Output of a DFT surrogate for possibly hypothetical materials (not simulated directly)

We ran ML-HSE06, on the structure from r2SCAN on Be2As3S6F7 [P21, no. 4] and found that its HSE06 electronic dielectric constant is 3.14.